Crystal, Space group, Method, Remark, "κ_ph,min [W/m·K]"
CeSb2TeSe2, Fm-3m, ML-r2SCAN+rVV10, "probably metallic, and in good metals electrons carry most of the heat", 0.406
ScNbRh2, P4/mmm, ML-r2SCAN, "probably metallic, and in good metals electrons carry most of the heat", 0.93
InPSe3S, P1, ML-r2SCAN+rVV10, -, 0.415
MgRuPdZn, F-43m, ML-r2SCAN, "probably metallic, and in good metals electrons carry most of the heat", 1.00